Estimated by a model fitted to DFT

## P-3m1 TiTe2(0001) on Pmn21 Ag3AsS4(010)
surrogate r²SCAN+rVV10 results
remark: this method failed a lab check: work of separation
interfacial work of separation: 0.33 J m-2

## Tc(101̄0) [P6₃/mmc] grown on SiC₂N₄(110) [Pn3̄m]
surrogate r²SCAN+rVV10 results
remark: this method failed a lab check: work of separation
interfacial work of separation: 0.81 J m-2

## P4/nmm ThOTe(001) on I-4 ZnIn2Se4(100)
surrogate r²SCAN+rVV10 results
interfacial work of separation: 0.23 J m-2

## Si₃N₄(0001) [P6₃/m] grown on CdCl₂(0001) [R3̄m]
surrogate r²SCAN+rVV10 results
interfacial work of separation: 0.33 J m-2

## P63/mmc Sr(10-10) on P6/mmm ThNi2(10-10)
surrogate r²SCAN+rVV10 results
interfacial work of separation: 2.65 J m-2

## Fm-3m K2SnCl6(110) on Fm-3m CdF2(111)
surrogate r²SCAN+rVV10 results
interfacial work of separation: 0.3 J m-2

## Pt₂B(0001) [P6₃/mmc] grown on Zr₅Te₄(110) [I4/m]
surrogate r²SCAN+rVV10 results
interfacial work of separation: 2.19 J m-2

## CdSnAs₂(101) [I4̄2d] grown on NbRuSb(110) [F4̄3m]
surrogate r²SCAN+rVV10 results
interfacial work of separation: 1.81 J m-2